Surrogate-model predictions

{"formula": "Zr (0001) on top of Mo2B (101)", "xc": "estimated r2SCAN+rVV10", "remark": "this method has passed no lab check, and failed one on pairs that react", "W_sep [J m-2]": 4.75}
{"formula": "trigonal SrMg2N2 (0001)/cubic BeSe (111)A interface", "xc": "estimated r2SCAN+rVV10", "W_sep [J m-2]": 2.15}
{"formula": "cubic LaTe (100)/hexagonal SrAg5 (10-10) interface", "xc": "estimated r2SCAN+rVV10", "W_sep [J m-2]": 1.06}
{"formula": "cubic LuMg (100)/hexagonal AuSn (0001) interface", "xc": "estimated r2SCAN+rVV10", "W_sep [J m-2]": 3.78}
{"formula": "MgCu2-type HfMo2 (110)/tetragonal FePt (001) interface", "xc": "estimated r2SCAN+rVV10", "W_sep [J m-2]": 4.8}
{"formula": "Pnma Sb2S3(100) on Cmm2 V2MoO8(010)", "xc": "estimated r2SCAN+rVV10", "W_sep [J m-2]": 0.63}
{"formula": "β-Co (111)/trigonal Sm2O2S (0001) interface", "xc": "estimated r2SCAN+rVV10", "remark": "this method failed a lab check: work of separation", "W_sep [J m-2]": 1.72}
{"formula": "P63/mmc Ti2GaC(0001) on Pnna GeAsSe(001)", "xc": "estimated r2SCAN+rVV10", "remark": "this method failed a lab check: work of separation", "W_sep [J m-2]": 2.67}
{"formula": "kesterite-type Cu2ZnGeTe4 (001)/tetragonal Ba3In2O6 (001) interface", "xc": "estimated r2SCAN+rVV10", "W_sep [J m-2]": 0.97}
{"formula": "cubic NiAl (110)/α-Ge3N4 (10-10) interface", "xc": "estimated r2SCAN+rVV10", "remark": "this method failed a lab check: work of separation", "W_sep [J m-2]": 2.35}
{"formula": "tetragonal Ta2Se (001)/cubic NbC (100) interface", "xc": "estimated r2SCAN+rVV10", "W_sep [J m-2]": 0.78}
{"formula": "I41md NbAs(103) on P63mc MgTe(10-10)", "xc": "estimated r2SCAN+rVV10", "remark": "this method failed a lab check: work of separation", "W_sep [J m-2]": 0.66}
{"formula": "cubic MgRh2O4 (100)/tetragonal InGaAs2 (001) [zincblende (100)] interface", "xc": "estimated r2SCAN+rVV10", "W_sep [J m-2]": 3.09}
{"formula": "cubic BaSnO3 (110)/cubic BaZrO3 (110) interface", "xc": "estimated r2SCAN+rVV10", "W_sep [J m-2]": 3.28}
{"formula": "orthorhombic YFeO3 (001)/trigonal Si3N4 (10-10) interface", "xc": "estimated r2SCAN+rVV10", "W_sep [J m-2]": 4.63}
{"formula": "body-centered cubic W (100)/tetragonal RbAlF4 (111) interface", "xc": "estimated r2SCAN+rVV10", "remark": "this method failed a lab check: work of separation", "W_sep [J m-2]": 0.91}
{"formula": "tetragonal LaCuOSe (101)/orthorhombic SrCaSi (101) interface", "xc": "estimated r2SCAN+rVV10", "W_sep [J m-2]": 1.09}
{"formula": "Cu3Au-type HfIr3 (111)/cubic RbCl (100) interface", "xc": "estimated r2SCAN+rVV10", "remark": "this method failed a lab check: work of separation", "W_sep [J m-2]": 0.59}
{"formula": "orthorhombic Ni2Si (100)/CrB-type TaB (010) interface", "xc": "estimated r2SCAN+rVV10", "W_sep [J m-2]": 5.53}
{"formula": "tetragonal PdHg (101)/tetragonal Ni3P (100) interface", "xc": "estimated r2SCAN+rVV10", "W_sep [J m-2]": 2.37}
{"formula": "rhombohedral Ba3W2O9 (01-12)/orthorhombic YCrO3 (100) interface", "xc": "estimated r2SCAN+rVV10", "W_sep [J m-2]": 1.08}
{"formula": "B2 ThTe (110)/orthorhombic V2MoO8 (010) interface", "xc": "estimated r2SCAN+rVV10", "remark": "this method failed a lab check: work of separation", "W_sep [J m-2]": 4.27}
{"formula": "I4/mmm Pt2Si(112) on P42/mnm RuIn3(101)", "xc": "estimated r2SCAN+rVV10", "remark": "this method failed a lab check: work of separation", "W_sep [J m-2]": 2.66}
{"formula": "hexagonal BaAgSb (0001)/trigonal AlPO4 (0001) interface", "xc": "estimated r2SCAN+rVV10", "W_sep [J m-2]": 1.59}
{"formula": "D019 Ti3Al (0001)/cubic LaCd (111) interface", "xc": "estimated r2SCAN+rVV10", "W_sep [J m-2]": 2.56}
{"formula": "Pm-3n V3Si(110) on Fm-3m Rh2P(110)", "xc": "estimated r2SCAN+rVV10", "W_sep [J m-2]": 4.64}
{"formula": "hexagonal VP (10-10)/orthorhombic CaTi2O4 (001) interface", "xc": "estimated r2SCAN+rVV10", "W_sep [J m-2]": 1.42}
{"formula": "P4/mbm Mo3B2(110) on Pm-3m Ti3InN(100)", "xc": "estimated r2SCAN+rVV10", "W_sep [J m-2]": 4.74}
{"formula": "R-3 CaSnO3(0001) on Pnnm OsAs2(010)", "xc": "estimated r2SCAN+rVV10", "W_sep [J m-2]": 0.46}
{"formula": "Pd (111) on top of Pd2Si (10−11)", "xc": "estimated r2SCAN+rVV10", "remark": "this method has passed no lab check, and failed one on pairs that react", "W_sep [J m-2]": 3.29}
{"formula": "tetragonal BaSrTi2O6 (110) [perovskite (100)]/orthorhombic La3TaO7 (100) interface", "xc": "estimated r2SCAN+rVV10", "W_sep [J m-2]": 1.68}
{"formula": "hexagonal PdTe (10-10)/orthorhombic Ag2SO4 (001) interface", "xc": "estimated r2SCAN+rVV10", "remark": "this method failed a lab check: work of separation", "W_sep [J m-2]": 0.54}